Estimates, from a fitted model

We take the ML-estimated specific electrical resistance of NbTaNiHfC₄ [Fm3̄m] to be 80 μΩ cm.